Surrogate-model predictions

Formula	Method	Remark	Work of separation [J/m²]
AgMg(110)–iridium monosilicide (011) interface	ML-estimated r2SCAN+rVV10	this method has passed no lab check, and failed one on pairs that react	2.49
copper diselenide (101) on gallium phosphide (100)	ML-estimated r2SCAN+rVV10	this method failed a lab check: work of separation	0.78
P-3c1 Mg4Nb2O9(0001) on Pnma GeSe(100)	ML-estimated r2SCAN+rVV10	-	0.56
rubidium chloride (100) on zinc oxide (0001)A	ML-estimated r2SCAN+rVV10	-	0.6
Im-3m Ta(110) on Pnma BaCl2(001)	ML-estimated r2SCAN+rVV10	this method failed a lab check: work of separation	0.69
MgO2H2(0001) on tin telluride (100)	ML-estimated r2SCAN+rVV10	-	0.23
hexagonal cadmium sulfide (10-10) on beryllium telluride (111)B	ML-estimated r2SCAN+rVV10	-	0.84
niobium monoxide (100) on cobalt disulfide (100)	ML-estimated r2SCAN+rVV10	-	3.17
niobium-germanium(111) on MnPd(110)	ML-estimated r2SCAN+rVV10	-	3.31
lithium(110)–lithium phosphate (110) interface	ML-estimated r2SCAN+rVV10	this method failed a lab check: a work of adhesion's change between two substrates	0.72
Sb(0001) on Si-ended La2SiO5(010) (X1 oxyorthosilicate structure)	ML-estimated r2SCAN+rVV10	this method failed a lab check: a work of adhesion's change between two substrates	0.32
aluminum(111) on SrCu2O2(100)	ML-estimated r2SCAN+rVV10	this method failed a lab check: work of separation	1.56
I4/mmm In(001) on P-6m2 MoC(10-10)	ML-estimated r2SCAN+rVV10	-	1.89
hafnium dodecaboride (110) on molybdenum(110)	ML-estimated r2SCAN+rVV10	-	5.64
gold(100) on copper dialuminide (101)	ML-estimated r2SCAN+rVV10	-	2.91
Mo3Te4(10-11) on molybdenum phosphide (10-10)	ML-estimated r2SCAN+rVV10	-	0.82
F-43m LiZnN(100) on F-43m BAs(100)	ML-estimated r2SCAN+rVV10	-	3.17
YPd3(111) on YZn(111)	ML-estimated r2SCAN+rVV10	-	2.74
trichromium silicide (110) on copper(111)	ML-estimated r2SCAN+rVV10	-	3.86
aluminum(001)–tantalum hemicarbide (01−11) interface	ML-estimated r2SCAN+rVV10	this method has passed no lab check, and failed one on pairs that react	3.08
Im-3m Cr(110) on Fm-3m KI(110)	ML-estimated r2SCAN+rVV10	this method failed a lab check: work of separation	0.67
C2/m Nb2Se(100) on Fd-3m Si(111)	ML-estimated r2SCAN+rVV10	this method failed a lab check: work of separation	2.03
titanium(0001) on iron diarsenide (001)	ML-estimated r2SCAN+rVV10	this method failed a lab check: work of separation	4.64
magnesium heptaboride (010) on AlInAs2(112) [zincblende (110)]	ML-estimated r2SCAN+rVV10	-	2.54